crystal	functional	remark	estimated electronic gap counting tail states [eV]
amorphous Al53As41La6 oxide	ML-r2SCAN meta-GGA	a learned potential made the glass	3.68